According to ML-r²SCAN+D3, a-As19Ga12Ge27Se42 (remark: a learned potential made the glass) has an energy of formation of -0.18 eV/atom.